crystal, space group, case, method, remark, result
crystalline Hf3YN4 electrode on a-HfSiO4, -, -, ML-r²SCAN, a learned potential made the glass, unrelaxed W_sep 1.26 J m-2
LaCu2InO4, P-3m1, interstitial La, ML-HSE06, further charges may be stable, charge-state transition level (+1/0) referenced to the VBM 1.92 eV
Co21As2B6, Fm-3m, "Co vacancy hopping, path: the easiest", ML-r²SCAN on a learned potential's paths, -, diffusion energy barrier 1.65 eV
Pt3Pb electrode on a-ZrO2, -, -, ML-r²SCAN, a learned potential made the glass; this method failed a lab check, effective work function (EWF) 4.68 eV